Surrogate-model predictions

| Crystal | Symmetry | Case | Theory | Remark | Result |
|---|---|---|---|---|---|
| BN | F-43m | diffusing Ge interstitials in charge state +2, zinc-blende | surrogate r2SCAN | - | hopping barrier for long-range diffusion 2.64 eV |
| SiGe | - | S atom at an interstitial site [-2], ordered zinc-blende | ML-predicted HSE06 | - | activation energy for migration 1.35 eV |
| monoclinic HfO2 | - | complex of Y on the Hf site and an extra, interstitial O atom | surrogate HSE06 | shallow levels aren't counted | 0/-1 level, VBM-referenced 1.21 eV |
| zinc-blende GaSb | F-43m | Ga occupying one Sb site in the first coordination shell of In on the Ga sublattice | ML-HSE06 | shallow levels aren't counted | -1/-2 ionization level above the VBM 0.33 eV |
| anatase TiO2 | I41/amd | Al on Ti's site next to In on Ti's site | surrogate HSE06 | - | binding energy for all-neutral constituents 0.7 eV |
| In2O3 | Ia-3 | Al migration by the interstitial mechanism, bixbyite, charge +1 | estimated HSE06 | - | migration barrier 1.78 eV |
| TaC | - | C-site Sn with an adjacent C vacancy, rock-salt | ML-predicted r2SCAN | - | activation energy for migration 4.84 eV |
| litharge-type SnO | - | complex of Te on the O site and a V_O vacancy | ML-HSE06 | - | association energy for Te_O(0) + v_O(0) → Te_O–v_O(0) 0.6 eV |
| quartz-type GeO2 | - | C_O-N_i complex | ML-predicted HSE06 | shallow levels aren't counted | +1/0 thermodynamic level (from VBM) 3.6 eV |
| bulk 2H-MoS2 | - | nearest-neighbor pair of interstitial Mo and O on the S site | ML-estimated HSE06 | - | binding energy associated with O_S(0) + Mo_i(+2) → O_S–Mo_i(+2) 0.23 eV |
| β-Si3N4 | - | vacancy of N next to a vacancy of N | ML-predicted HSE06 | - | binding energy (positive if they attract) (v_N(+1) + v_N(+1) → v_N–v_N(+2)) -0.17 eV |
| β-Ga2O3 | - | Ga_i-K_i pair | surrogate HSE06 | shallow levels aren't counted | position of the +4/+2 level above the VBM 3.21 eV |
| zinc-blende CdTe | - | Br on Te's site next to interstitial N | ML-estimated HSE06 | - | pair binding energy (Br_Te(+1) + N_i(+1) → Br_Te–N_i(+2)) 0.05 eV |
| wurtzite ZnO | P63mc | Si occupying one O site and the Y_Zn substitutional defect on neighbouring sites | estimated HSE06 | shallow levels aren't counted | location of ε(+3/+2) above the valence band edge 0.51 eV |
| fluorite CeO2 | - | As_O-Ta_Ce pair | surrogate HSE06 | shallow levels aren't counted | E(0/-1) − E_VBM 3.41 eV |
| Hf0.5Zr0.5O2 in hafnia's polar orthorhombic form, with Hf and Zr in alternate (001) planes | - | Be substituting for Zr and one H atom in an interstitial position side by side | ML-predicted HSE06 | shallow levels aren't counted | transition level above valence band (+2/+1) 0.61 eV |
| alpha-Al2O3 | R-3c | Se on O's site next to interstitial vanadium (V, which isn't a vacancy) | ML-predicted HSE06 | shallow levels aren't counted | transition level above valence band (+2/+1) 4.17 eV |
| zinc-blende InP | - | silicon on the indium site beside an Al_In substitution | ML-predicted HSE06 | - | complex binding energy, Al_In(0) + Si_In(+1) → Al_In–Si_In(+1) -0.06 eV |
| rutile SnO2 | P42/mnm | nearest-neighbor pair of a manganese atom at an interstitial site and magnesium in place of one tin atom | ML-estimated HSE06 | - | Fermi-level-dependent binding energy at the conduction band's bottom 1.87 eV |
| α-quartz SiO2 | - | Al on Si's site next to a vacancy of Si | ML-estimated HSE06 | - | complex binding energy with E_F at the valence band's top 2.44 eV |
| C | Fd-3m | vanadium migration by the vacancy mechanism, diamond-cubic, on C's site, paired with a vacancy of C, charge -2 | surrogate r²SCAN | - | migration barrier 6.64 eV |
| ZnTe | F-43m | complex of a F atom occupying a Te site and Hf substituting for Zn | ML-estimated HSE06 | shallow levels aren't counted | +1/-1 level relative to the VBM 1.64 eV |
| zinc-blende GaP | F-43m | one Ni atom in place of a host Ga atom as a nearest neighbour of the As_P substitutional defect | ML-HSE06 | - | binding energy (positive if they attract) (Fermi level at mid-gap) 0.1 eV |
| m-ZrO2 | - | 1NN complex of one In atom in place of a host Zr atom with an interstitial Mn atom | estimated HSE06 | shallow levels aren't counted | +2/+1 ionization level above the VBM 2.16 eV |
| Ag | Fm-3m | Sn migration by the vacancy mechanism, fcc, on Ag's site, paired with a vacancy of Ag | ML-estimated r2SCAN | - | kinetic barrier to long-range diffusion 0.61 eV |
| wurtzite GaN | - | Nb_Ga-V_N complex | surrogate HSE06 | - | complex binding energy for total charge -1 2 eV |
| antiferrodistortive SrTiO3 | - | Ca substituting for Ti and a single K interstitial side by side | estimated HSE06 | - | binding energy of the complex formed via Ca_Ti(-2) + K_i(+1) → Ca_Ti–K_i(-1) 0.11 eV |
| bulk 2H-WSe2 | - | iron atom at an interstitial site beside a rhenium atom occupying a tungsten site | ML-estimated HSE06 | - | neutral binding energy 0.43 eV |
| diamond cubic Si | Fd-3m | single C interstitial with substitutional Pd on the Si site as its nearest neighbour | ML-estimated HSE06 | - | charge-conserving binding energy for Pd_Si(0) + C_i(0) → Pd_Si–C_i(0) 1.6 eV |
| AlAs | F-43m | Sb migration by the interstitial mechanism, zinc-blende, charge +1 | surrogate r2SCAN | - | diffusion barrier 1.07 eV |
| hexagonal La2O3 | - | first-neighbour pair formed by a single S atom replacing O and the Cu_i defect | ML-HSE06 | shallow levels aren't counted | +1/-1 charge-state transition energy above the VBM 4.47 eV |
| wurtzite BeO | - | Se in place of one O atom next to a vacancy on the Be site | estimated HSE06 | - | charge-neutral pair binding energy 4.58 eV |